Approximate values: calculated results with some random noise added.

In approximate r2SCAN with HSE06 band edges, the Φ$_{Bp}$ associated with ReB$_2$ in contact with Si (111) (remark: this method failed its lab check) is 0.92 eV.
For Ni$_2$B in contact with 4H-SiC (0001) (remark: this method failed its lab check), we find the approximate r2SCAN with HSE06 band edges Φ$_{Bp}$ to be 1.89 eV.
Method: approximate r2SCAN with HSE06 band edges; property: Φ$_{Bp}$; structure: CaAu$_5$ in contact with ZnO (10-10) (remark: this method failed its lab check); value: 2.34 eV.
The approximate r2SCAN with HSE06 band edges functional places the Φ$_{Bp}$ for Fe3Pt on GaN(0001) (remark: this method failed its lab check) at about 1.74 eV.
Approximate r2SCAN with HSE06 band edges puts the Φ$_{Bp}$ for Hf$_5$Ga$_3$ in contact with SiGe (001) (remark: this method failed its lab check) at about 0.59 eV.
Property: Φ$_{Bp}$; system: Rh (100) (Fm-3m)/Sr$_2$Nb$_2$O$_7$ (010) (Cmc2$_1$) (remark: this method failed a lab check: a barrier's change between two metals on one substrate); approximate r2SCAN+rVV10 with HSE06 band edges value: 4.09 eV.
The predicted Φ$_{Bp}$ for PtGa2 on SiGe(001) (remark: this method failed its lab check), using approximate r2SCAN with HSE06 band edges, is 0.7 eV.
For the Φ$_{Bp}$ for P213 CoSi(100) on Fm-3m CaO(100) (remark: this method failed a lab check: a barrier's change between two metals on one substrate), the approximate r2SCAN+rVV10 with HSE06 band edges value is about 3.26 eV.
